amorphous Ba77La18P5 oxide by ML-r2SCAN+rVV10 (remark: a learned potential made the glass) -> mass density (ρ) 5.5 g/cm^3